Neither calculated nor measured, every value below is a machine-learned model's estimate of what the named method would find. Some random noise has been added.

For the incremental interstitial binding energy of the complex formed when the Ru interstitial joins the vacancy-centred In3V cluster in germanium (remark: all defects neutral), ML-HSE06 yields about 2.33 eV.
Question: For a substitutional Ag atom directly beside a single vanadium atom replacing Ge in germanium, what is the association energy (energy released on pairing, with all species neutral) in ML-HSE06? Answer: 0.95 eV.
Applied to SiGe (F-43m) containing an interstitial Ta atom and Pd at a site normally held by Ge as nearest neighbours, ML-HSE06 gives the neutral-pair binding energy as 1.61 eV.
At the ML-HSE06 level, the pair binding strength (energy by which the neutral pair lies below its separate neutral constituents) for substitutional F as a nearest neighbour of substitutional Co on the Si site in Si is 2.1 eV.
Result for one Zn atom in an interstitial position immediately neighbouring the Zn_i defect in silicon, ML-HSE06 level, neutral-state binding energy: about 0.9 eV.
In the case of the Al-on-Si substitution directly beside one Co atom in place of a host Si atom in Si (Fd-3m), the association energy (energy released on pairing, with all species neutral) from ML-HSE06 is 0.4 eV.
The predicted binding energy (cost of moving the two defects far apart, all species neutral) for an interstitial N atom in the first coordination shell of a single Ni atom replacing Ge in Ge (Fd-3m), using ML-HSE06, is 1.4 eV.
Entry for the B4V complex in germanium: ML-HSE06 cluster binding energy (isolated neutral vacancy and dopants minus the neutral cluster) = about 0.4 eV.
Within ML-HSE06, the binding energy of the added interstitial for the B interstitial attached to the vacancy-centred S4V cluster in silicon (remark: all defects neutral) comes to 1.07 eV.
The ML-HSE06 result for the interstitial-to-cluster binding energy of the vacancy-centred P3V cluster in Ge with one Au atom in an interstitial position attached (remark: all defects neutral) is 4.5 eV.
In the ML-HSE06 description of the nearest-neighbour configuration of substitutional Sr on the Si site and one Zn atom in place of a host Si atom in SiGe, the binding energy (cost of moving the two defects far apart, all species neutral) is about 0.78 eV.
In ML-HSE06, the defect-pair binding energy associated with Nb occupying one Ge site adjacent to Hf at a site normally held by Si in SiGe (remark: all defects neutral) is 1.80 eV.
If you need the defect-pair binding energy for Al occupying one Ge site next to one Fe atom in place of a host Ge atom in SiGe, ordered as zinc blende (the real alloy is random) (remark: all defects neutral), ML-HSE06 gives 0.3 eV.
Modelling Ge (Fd-3m) containing P on a host lattice site and an interstitial Al atom as nearest neighbours with ML-HSE06, one finds that the binding energy (separated minus paired, all defects neutral) is about 1.15 eV.
The defect-pair binding energy (all species neutral, positive for attraction) that ML-HSE06 assigns to a complex of the Na interstitial and Be at a site normally held by Ge at nearest-neighbour separation in SiGe, ordered as zinc blende (the real alloy is random) is 1.4 eV.
